About these data: all values are estimated by a machine-learned model of the named method and are neither calculated nor measured. Some random noise has been added.

The surrogate HSE06 value of the defect binding energy (pair and separate parts all uncharged, positive means bound) for the Ru_Ce substitutional defect and Ag on the Ce sublattice in adjacent positions in the fluorite CeO2 lattice is 0.3 eV.
Note on a pair of adjacent defects in zinc-blende ZnSe comprising the P_Se substitutional defect and Au at an interstitial site: pair binding strength (energy by which the neutral pair lies below its separate neutral constituents) with surrogate HSE06 is 1.9 eV.
For reference, the surrogate HSE06 pair dissociation energy (energy needed to split the neutral pair into isolated neutral defects) for the nearest-neighbour pair of the Co interstitial and the W_i defect in SnO2 (P42/mnm) is -0.15 eV.
The value we adopt for the surrogate HSE06 neutral-state binding energy of substitutional Ca on the In site directly beside the O monovacancy in bixbyite In2O3 is 3.3 eV.
The surrogate HSE06 value of the binding energy (cost of moving the two defects far apart, all species neutral) for an interstitial Sc atom adjacent to the Mo-on-Si substitution in hafnon, HfSiO4 is 5.47 eV.
When Sr substituting for Si with one Ga atom in place of a host Si atom as its nearest neighbour in α-quartz SiO2 is treated with surrogate HSE06, the binding energy (neutral pair relative to its separate neutral parts, positive if bound) is 2.0 eV.
For the defect binding energy (pair and separate parts all uncharged, positive means bound) for Nb substituting for Ca and a single As atom replacing F side by side in CaF2 (Fm-3m), the surrogate HSE06 value is 6.3 eV.
Checked the surrogate HSE06 binding energy (neutral pair relative to its separate neutral parts, positive if bound) for the centre in ZnSe (F-43m) resulting from the capture of an extra O atom between lattice sites by the Se monovacancy and got 5.2 eV.
The short answer is that the surrogate HSE06 defect-pair binding energy (all species neutral, positive for attraction) for one Re atom in place of a host Ga atom with a vacant Ga site as its nearest neighbour in GaSb (F-43m) is 0.5 eV.
The table lists the surrogate HSE06 complex binding energy (sum of the two neutral formation energies minus that of the neutral pair) for a single O adatom directly beside the P-on-Mo substitution in monolayer MoS2 as 1.22 eV.
The surrogate HSE06 number for the complex binding energy (sum of the two neutral formation energies minus that of the neutral pair) of ZnO with H at an interstitial site sitting right next to one Te atom in place of a host O atom is -0.1 eV.
The surrogate HSE06 data give the binding energy (cost of moving the two defects far apart, all species neutral) for the 1NN complex of one N atom in place of a host S atom with a single Mo adatom in monolayer MoS2 as 2.0 eV.
With the surrogate HSE06 functional, the defect-pair binding energy for a complex of one Ca atom in place of a host W atom and one Bi atom in place of a host S atom at nearest-neighbour separation in bulk 2H-WS2 (remark: all defects neutral) works out to 0.2 eV.
The pair binding energy (neutral charge states, negative if unbound) for an added S atom on top of the layer and the As_S substitutional defect on neighbouring sites in monolayer WS2, according to surrogate HSE06, is 1.63 eV.
Result for a complex of an extra Nb atom between lattice sites and one Zr atom in an interstitial position at nearest-neighbour separation in bulk 2H-WS2, surrogate HSE06 level, defect binding energy (pair and separate parts all uncharged, positive means bound): about 0.7 eV.
Within the surrogate HSE06 approximation, the complex binding energy (sum of the two neutral formation energies minus that of the neutral pair) for a single Fe interstitial and N at an interstitial site side by side in TiO2 (I41/amd) takes the value 3.2 eV.
